compound  symmetry  case  functional  result
BaSc6Co2Ge7  C2/m  (20-1) surface  ML-RPBE  RPBE adsorption energy of O -1.51 eV
(01-12) CeCo3Cu2Si4Sn2 surface  #166  -  ML-r2SCAN  energy of adsorption of NH3 (r²SCAN meta-GGA) -1.06 eV
(110) As4BaLaRh4 surface  #65  -  ML-RPBE  RPBE adsorption energy of N 0.37 eV
(10-10) AlB3CoO7 surface  #173  -  an ML model of the study of adsorption in HSE06 (starting from r²SCAN's structures)  O adsorption energy (HSE06) 2.82 eV
(110) FeW3 surface  #225  -  ML-RPBE  RPBE adsorption energy of C 0.83 eV
(11-1) CrIr2Sr2 surface  #15  -  ML-r2SCAN  O adsorption energy (r2SCAN) -1.96 eV
(01-12) Al3N9P2Th6 surface  #160  -  ML-RPBE  RPBE adsorption energy of C 3.00 eV
(001) B2CuIr2 surface  #139  -  ML-RPBE  RPBE adsorption energy of O 0.27 eV
ScAl4C3N  P21/m  (001) surface  ML-RPBE  RPBE adsorption energy of H 0.08 eV
NaBa6Nb(BO3)6  R-3  (01-12) surface  an ML model of the study of adsorption in HSE06 (starting from r²SCAN's structures)  OH adsorption energy (HSE06) 1.32 eV
(012) CoGe4Rh3 surface  #11  -  ML-RPBE  RPBE adsorption energy of S -0.77 eV
(110) clinopyroxene CaGe2MgO6 surface  -  -  ML-r2SCAN  H adsorption energy (r2SCAN) 0.83 eV
(10-10) Mo2Pd10Pt3Te6 surface  #147  -  ML-RPBE  ΔE_ads(CH3) at the RPBE level 0.93 eV
(001) AgPt surface  #129  -  ML-RPBE  RPBE adsorption energy of H 0.24 eV
Mg6ZrZnNi2Sb6  I-42d  (102) surface  an ML model of the study of adsorption in HSE06 (starting from r²SCAN's structures)  S adsorption energy (HSE06) -1.86 eV
(110) Pd3Sb surface  #221  -  ML-RPBE  RPBE adsorption energy of N 1.32 eV
(105) Au2Pd3 surface  #139  -  ML-RPBE  RPBE adsorption energy of O 1.75 eV
(131) Al6Mo5 surface  #65  -  an ML model of the study of adsorption in HSE06+D4 (starting from r²SCAN's structures)  E_ads(H) from HSE06+D4 -0.93 eV
(10-12) Ni2PbSm surface  #194  -  ML-r2SCAN  S adsorption energy (r2SCAN) -2.77 eV
(10-11) CoPd2Rh4 surface  #166  -  an ML model of the study of adsorption in HSE06 (starting from r²SCAN's structures)  F adsorption energy (HSE06) 0.05 eV
(01-15) O2Sb4Se surface  #166  -  an ML model of the study of adsorption in HSE06 (starting from r²SCAN+rVV10's structures)  S adsorption energy (HSE06) -0.20 eV
(001) AgMg3 surface  #129  -  ML-RPBE  RPBE adsorption energy of H 0.03 eV
Ta5Si3  P63/mcm  (10-11) surface  an ML model of the study of adsorption in HSE06 (starting from r²SCAN's structures)  CO adsorption energy (HSE06) -2.56 eV
(102) CuGaMn2Se4 surface  #121  -  ML-RPBE  RPBE adsorption energy of Cl -0.29 eV
(110) AlCa surface  #221  -  an ML model of the study of adsorption in HSE06 (starting from r²SCAN's structures)  NH3 adsorption energy (HSE06) -0.69 eV
(111) Ir4Pt2SrY2 surface  #227  -  ML-RPBE  RPBE adsorption energy of H -0.82 eV
(111) IrO2 surface  #136  -  ML-RPBE  RPBE adsorption energy of N 0.88 eV
(10-10) As4Co6Hf surface  #187  -  an ML model of the study of adsorption in HSE06 (starting from r²SCAN's structures)  H adsorption energy (HSE06) -1.09 eV
(310) Li2O6TiW surface  #34  -  ML-r2SCAN  energy of adsorption of NH3 (r²SCAN meta-GGA) -1.29 eV
Nb3Cr3C  Fd-3m  (100) surface  ML-RPBE  RPBE adsorption energy of C 0.61 eV
(0001) Au3Mn3Zn surface  #176  -  an ML model of the study of adsorption in HSE06 (starting from r²SCAN's structures)  CO adsorption energy (HSE06) -0.75 eV
(121) RhSbSe surface  #61  -  an ML model of the study of adsorption in HSE06 (starting from r²SCAN's structures)  O adsorption energy (HSE06) 1.32 eV